La3B2N3 [P2/m], neutral N vacancy, N-rich
functional: ML-r2SCAN
formation energy: 3.01 eV

BaZn2P2 [P-3m1, trigonal]
functional: ML-r2SCAN
formation enthalpy: -0.79 eV per atom

Fr4BaSr3Hf4TeO17 [Pm, monoclinic]
functional: ML-PBE0
total (electronic + ionic) dielectric constant: 20.1

Sc2IrSn [Fm-3m, cubic], (111) surface
functional: ML-r2SCAN
E_vac − E_F: 3.84 eV

Ti2Cu3Si [P63/mmc, hexagonal]
functional: ML-r2SCAN
plasma frequency ω_p: 3.38 eV

Ba2ZnSb2 (011) (Ibam) on a SrGa2As2 (11-20) (R-3m) substrate
functional: ML-r2SCAN+rVV10 with HSE06 band edges
band offset VBM(Ba2ZnSb2) − VBM(SrGa2As2): -0.53 eV

Er2InThN2 [P63/mmc, hexagonal], (0001) surface
functional: ML-PBEsol
surface energy: 1.50 J/m²

Mg5Si3 [I4/mcm, tetragonal], (112) surface
functional: ML-PBEsol
E_vac − E_F: 3.57 eV

CaO [Fm-3m, cubic], native O interstitial
functional: ML-DD-RSH-CAM
remark: further charges may be stable
transition level ε(+1/0) measured from the VBM: 1.19 eV

Ba2CdSeO6 [Fm-3m, cubic], Ba on the Se site, in the growth that favours it most
functional: ML-r2SCAN with HSE06 band edges
remark: further charges may be stable
defect formation energy with E_F halfway between the VBM and CBM: 6.48 eV

Ar (111) (Fm-3m) on a WS2 (0001) (P63/mmc) substrate
functional: ML-r2SCAN+rVV10 with HSE06 band edges
band offset VBM(Ar) − VBM(WS2): -5.62 eV

Ag(111) on Sr-ended SrMoO3(001) (cubic perovskite structure)
functional: ML-r2SCAN+rVV10
remark: this method failed a lab check
ideal work of separation: 1.09 J/m²